Machine-learning estimates, not calculations

Calculations on Pm-3m HfRu(100) on R-3 BiI3(0001) with ML-estimated r2SCAN+rVV10 (remark: this method failed a lab check: work of separation) yield a work of separation (WoS) of 1.7 J/m2. Calculations on hexagonal Ru (0001)/cubic Li₂Se (110) with ML-estimated r2SCAN+rVV10 (remark: this method failed a lab check: work of separation) yield a work of separation (WoS) of 1.4 J/m2. Calculations on P63mc CuI(10-10) on F-43m SiC(110) with ML-estimated r2SCAN+rVV10 yield a work of separation (WoS) of 1.2 J/m2. Calculations on hexagonal AuSn (10-10)/α-Li₂O (111) with ML-estimated r2SCAN+rVV10 (remark: this method failed a lab check: work of separation) yield a work of separation (WoS) of 0.5 J/m2. Calculations on hexagonal GaN (10-10)/rhombohedral Sr₃P₂O₈ (0001) with ML-estimated r2SCAN+rVV10 yield a work of separation (WoS) of 0.9 J/m2. Calculations on Fm-3m ThP(100) on Fd-3m YRh2(100) with ML-estimated r2SCAN+rVV10 yield a work of separation (WoS) of 2.7 J/m2. Calculations on tetragonal NbAs (001)/hexagonal LaZn₅ (11-21) with ML-estimated r2SCAN+rVV10 yield a work of separation (WoS) of 3.4 J/m2. With ML-estimated r2SCAN+rVV10, we obtain for P42/mnm RuO2(101) on P63/mmc CaIn2P2(0001) (remark: this method failed a lab check: work of separation) a work of separation (WoS) of 1.8 J/m2. With ML-estimated r2SCAN+rVV10, we obtain for Im-3m Fe(110) on I4/mcm Mo2B(001) a work of separation (WoS) of 5.2 J/m2. With ML-estimated r2SCAN+rVV10, we obtain for cubic PrH₂ (111)/hexagonal AuSn (10-10) a work of separation (WoS) of 1.4 J/m2. Calculations on Pm-3m PrMg(110) on R-3m NaTmS2(10-14) with ML-estimated r2SCAN+rVV10 (remark: this method failed a lab check: work of separation) yield a work of separation (WoS) of 1.3 J/m2. With ML-estimated r2SCAN+rVV10, we obtain for Fd-3m LiGa(110) on R-3m HgIn(10-14) a work of separation (WoS) of 1.3 J/m2. With ML-estimated r2SCAN+rVV10, we obtain for orthorhombic VB (111)/tetragonal AgAlS₂ (110) (remark: this method failed a lab check: work of separation) a work of separation (WoS) of 1.5 J/m2. With ML-estimated r2SCAN+rVV10, we obtain for hexagonal V₂AlC (10-10)/zircon-type TaBO₄ (110) (remark: this method failed a lab check: work of separation) a work of separation (WoS) of 1.6 J/m2. Calculations on orthorhombic Ir₂Si (001)/orthorhombic CrB (111) with ML-estimated r2SCAN+rVV10 yield a work of separation (WoS) of 3.8 J/m2. Calculations on Pm-3m MgAu(110) on P21/c LaTaO4(100) with ML-estimated r2SCAN+rVV10 (remark: this method failed a lab check: work of separation) yield a work of separation (WoS) of 1.1 J/m2.